Surrogate-model predictions

Q: What does ML-estimated r2SCAN+rVV10 give for Os(0001) on top of LaAlO3(11−20) (remark: this method failed a lab check: a work of adhesion's change between two substrates)?
A: The work of separation is 1.5 J/m².

Q: What does ML-estimated r2SCAN+rVV10 give for an IrSi(101) [Pnma]/ZnTe(110) [F-43m] stack (remark: this method failed a lab check: work of separation)?
A: The work of separation is 1.1 J/m².

Task: estimate the ML-estimated r2SCAN+rVV10 result for a W(100) [Im-3m]/BiOBr(001) [P4/nmm] stack (remark: this method failed a lab check: work of separation).
Answer: work of separation 0.8 J/m²

Q: What does ML-estimated r2SCAN+rVV10 give for CuAu(101) on top of WSi2(001) (remark: this method has passed no lab check, and failed one on pairs that react)?
A: The work of separation is 2.8 J/m².